Values estimated by a neural network for real and hypothetical materials (not calculations):

orthorhombic Zn₂AsN₃ (Imm2) by ML-GW (G0W0 from r2SCAN) => estimated band-gap energy 2.14 eV
MgSc2TiS6 (R-3), Mg vacancy, in the growth that favours it most by ML-r2SCAN+rVV10 with HSE06 band edges (remark: further charges may be stable) => formation energy (EF = Eg/2) 1.27 eV